Values estimated by a neural network for materials that may not exist (not simulated directly)

| compound | theory | remark | E_v(first layer) - E_v(second layer) [eV] |
|---|---|---|---|
| β-Al0.25In0.25Ga1.5O3/β-AlGaO3 on β-Al0.25In0.5Ga1.25O3(010) | an ML model of a dielectric-dependent hybrid + spin-orbit coupling | this method failed a lab check | 0.01 |